Calculated results with some random noise added

bixbyite In2O3 in Ia-3, Sn on In's site next to a vacancy of O
functional: approximate HSE06
binding energy for Sn$_{In}^{+}$ + v$_{O}^{2+}$ -> (Sn$_{In}$–v$_{O}$)$^{3+}$ (energy cost of separating the pair): -0.88 eV

4H-SiC, defect pair of a C interstitial and Mg replacing Si
functional: approximate HSE06
remark: Mg_Si–C_i(+2) can rearrange into a lower defect; Mg_Si–C_i can rearrange into a lower defect
binding energy for Fermi energy at the valence band edge (energy cost of separating the pair): 2.03 eV

α-quartz SiO$_2$, defect pair of Na in an interstitial position and B replacing Si
functional: approximate HSE06
binding energy for neutral pair from neutral constituents (energy cost of separating the pair): 6.71 eV

polar orthorhombic HfO$_2$ in Pca2$_1$, defect pair of La replacing Hf and Al replacing Hf
functional: approximate HSE06
remark: the host may rearrange around Al_Hf–La_Hf(+1); the host may rearrange around La_Hf(+1)
binding energy for Al$_{Hf}^{0}$ + La$_{Hf}^{+}$ -> (Al$_{Hf}$–La$_{Hf}$)$^{+}$ (energy cost of separating the pair): 1.36 eV

corundum (Al$_2$O$_3$), defect pair of a missing Al atom and Si replacing Al
functional: approximate HSE06
remark: Si_Al–v_Al can rearrange into a lower defect; v_Al can rearrange into a lower defect
binding energy for neutral pair from neutral constituents (energy cost of separating the pair): 7.51 eV

hexagonal La2O3 in P-3m1, Sr on La's site next to Zr on La's site
functional: approximate HSE06
binding energy for Sr$_{La}^{-}$ + Zr$_{La}^{-}$ -> (Sr$_{La}$–Zr$_{La}$)$^{2-}$ (energy cost of separating the pair): 0.09 eV

Si-I, defect pair of O in an interstitial position and substitutional Te
functional: approximate HSE06
binding energy for neutral pair from neutral constituents (energy cost of separating the pair): 0.02 eV

β-Ga$_2$O$_3$, defect pair of Zn replacing Ga and Mg replacing Ga
functional: approximate HSE06
binding energy for Mg$_{Ga}^{-}$ + Zn$_{Ga}^{0}$ -> (Mg$_{Ga}$–Zn$_{Ga}$)$^{-}$ (energy cost of separating the pair): 0.2 eV

monoclinic ZnGaInO$_4$ in P2/m, defect pair of Sn replacing In and Li replacing Zn, ordered alloy
functional: approximate HSE06
binding energy for Li$_{Zn}^{-}$ + Sn$_{In}^{+}$ -> (Li$_{Zn}$–Sn$_{In}$)$^{0}$ (energy cost of separating the pair): 0.3 eV

zircon-type HfSiO$_4$, defect pair of a missing Hf atom and F replacing O
functional: approximate HSE06
remark: F_O–v_Hf(-5) has rearranged away from the named sites; the host may rearrange around F_O–v_Hf(-5); F_O–v_Hf(-5) may not be converged; the host may rearrange around F_O(-1); v_Hf(-4) may not be converged
binding energy for Fermi energy at the conduction band edge (energy cost of separating the pair): -0.43 eV

Ge-I, defect pair of substitutional Ga and substitutional Bi
functional: approximate HSE06
binding energy for Bi$_{Ge}^{+}$ + Ga$_{Ge}^{-}$ -> (Bi$_{Ge}$–Ga$_{Ge}$)$^{0}$ (energy cost of separating the pair): 0.04 eV

wurtzite GaN in P63mc, O on N's site next to interstitial N
functional: approximate HSE06
remark: O_N–N_i(-2) has rearranged away from the named sites
binding energy for O$_{N}^{+}$ + N$_{i}^{-}$ + 2 e⁻ -> (O$_{N}$–N$_{i}$)$^{2-}$ (energy cost of separating the pair): 2.37 eV

wurtzite AlN in P6$_3$mc, defect pair of a missing Al atom and Be replacing Al
functional: approximate HSE06
remark: Be_Al–v_Al(+2) can rearrange into a lower defect; the host may rearrange around Be_Al–v_Al(+2); Be_Al–v_Al can rearrange into a lower defect; v_Al can rearrange into a lower defect
binding energy for Be$_{Al}^{0}$ + v$_{Al}^{+}$ + h⁺ -> (Be$_{Al}$–v$_{Al}$)$^{2+}$ (energy cost of separating the pair): 2.08 eV

ZB InP, defect pair of H in an interstitial position and N replacing P
functional: approximate HSE06
binding energy for Fermi energy at mid-gap (energy cost of separating the pair): 1.53 eV

cuprite Cu$_2$O, defect pair of H in an interstitial position and Mg replacing Cu
functional: approximate HSE06
remark: the host may rearrange around Mg_Cu–H_i(0); the host may rearrange around H_i(-1)
binding energy for Mg$_{Cu}^{+}$ + H$_{i}^{-}$ -> (Mg$_{Cu}$–H$_{i}$)$^{0}$ (energy cost of separating the pair): 1.9 eV

monoclinic ordered Hf$_{0.5}$Zr$_{0.5}$O$_2$ in Pc, defect pair of Si replacing Hf and F replacing O, ordered alloy
functional: approximate HSE06
remark: some electrons of F_O–Si_Hf(-3) may be the host's own; some electrons of Si_Hf(-2) may be the host's own
binding energy for F$_{O}^{-}$ + Si$_{Hf}^{2-}$ -> (F$_{O}$–Si$_{Hf}$)$^{3-}$ (energy cost of separating the pair): 1.57 eV

quartz-type GeO$_2$, defect pair of Si replacing Ge and F replacing O
functional: approximate HSE06
binding energy for F$_{O}^{+}$ + Si$_{Ge}^{0}$ -> (F$_{O}$–Si$_{Ge}$)$^{+}$ (energy cost of separating the pair): -0.41 eV

rutile TiO$_2$, defect pair of H in an interstitial position and Ga replacing Ti
functional: approximate HSE06
remark: sensitive to the host's soft mode
binding energy for neutral pair from neutral constituents (energy cost of separating the pair): 2.89 eV

monoclinic ZrO2 in P21/c, Ga on Zr's site next to Ga on Zr's site
functional: approximate HSE06
binding energy for Ga$_{Zr}^{-}$ + Ga$_{Zr}^{-}$ -> (Ga$_{Zr}$–Ga$_{Zr}$)$^{2-}$ (energy cost of separating the pair): 0.19 eV

wurtzite BeO, defect pair of B replacing Be and B replacing Be
functional: approximate HSE06
remark: B_Be–B_Be(-6) has rearranged away from the named sites; some electrons of B_Be–B_Be(-6) may be the host's own; B_Be–B_Be(-6) may not be converged; B_Be(-4) can rearrange into a lower defect; B_Be(-4) may not be converged
binding energy for Fermi energy at the conduction band edge (energy cost of separating the pair): -0.61 eV